crystal & theory & remark & Young's modulus [GPa] \\
\hline
melt-quenched amorphous P$_{21.4}$Nb$_{7.1}$O$_{71.4}$ & ML-r2SCAN+rVV10 & a learned potential made the glass & 58 \\
amorphous nickel-lead-silicon (70 at.% Ni, 25 at.% Pb and 5 at.% Si) & ML-r2SCAN & a learned potential made the glass; the modulus is about 15% above a fully relaxed glass's & 62 \\
melt-quenched amorphous In$_{16.9}$Zn$_{16.5}$Ga$_{10}$O$_{56.7}$ & ML-r2SCAN+rVV10 & a learned potential made the glass & 102 \\
melt-quenched amorphous germanium-tellurium-selenium (14 at.% Ge, 19 at.% Te and 67 at.% Se) & ML-r2SCAN+rVV10 & a learned potential made the glass & 14.4 \\